{"compound": "ZrCu₄Cd", "space_group": "F-43m", "system": "(211) surface plane", "method": "ML-r2SCAN meta-GGA", "surface energy [J/m²]": 1.86}
{"compound": "C₁₀H₁₄MnO₉", "space_group": "P-1", "system": "(010) surface plane", "method": "ML-r2SCAN+rVV10", "surface energy [J/m²]": 0.26}
{"compound": "K2HgO2", "space_group": "Pbcn", "system": "(010) surface", "method": "ML-r2SCAN meta-GGA", "surface energy [J/m²]": 0.27}
{"compound": "AuBi", "space_group": "Pmma", "system": "(001) surface", "method": "ML-r2SCAN+rVV10", "surface energy [J/m²]": 0.46}